## amorphous Ge–As–Se (6 at.% Ge, 53 at.% As and 41 at.% Se)
ML-DFT-r2SCAN results
remark: a learned potential made the glass
zero-frequency dielectric constant: 11.7

## Cu3Ti2Zr3 (Immm)
ML-DFT-r2SCAN results
modulus of elasticity in shear: 39.6 GPa

## Tb4Se5 (I4/m)
ML-r²SCAN+rVV10 results
formation energy: -2.18 eV per atom

## NdNbO4 (010) on top of Ge (111)
ML-r²SCAN+rVV10 results
remark: this method failed a lab check
ideal work of separation (W_sep): 0.79 J/m²

## monolayer PtTe2 on PtTe
ML-r²SCAN+rVV10 results
unrelaxed work of separation W_sep: 0.45 J/m²

## Cu3Se2 on N-terminated diamond(001)
ML-r²SCAN with HSE06 band edges results
remark: this method failed a lab check
Schottky barrier height for electrons: 3.28 eV

## ZrCu5 on AlGaN2(000-1)
ML-r²SCAN with HSE06 band edges results
remark: this method failed a lab check
Schottky barrier height for electrons: 1.95 eV

## HfNi2Rh (P4/mmm)
ML-DFT-r2SCAN results
estimated bandgap energy: 0.00 eV